Learned estimates of DFT results for real and hypothetical materials:

Task: estimate the ML-r²SCAN result for oxygen in gold at 600 K.
Answer: Gibbs energy of GB segregation -0.37 eV

Task: estimate the ML-r²SCAN result for O6 Sc1 Sr2 Ta1 (space group C2/m) (remark: without LO-TO splitting).
Answer: ω_max(Γ) 847 1/cm

Q: What does ML-r²SCAN+rVV10 give for I-42d ZnSiAs2(100) on Fm-3m Pt(110) (remark: this method failed a lab check)?
A: The work per unit area to separate the interface into two free surfaces is 3.49 J/m².

Task: estimate the ML-HSE06 + spin-orbit coupling result for InGaSb (In content 56.25%)/In0.25Ga0.75As0.5Sb0.5 on InP(001) (remark: this method failed a lab check).
Answer: valence band offset (first layer relative to the second layer) 0.57 eV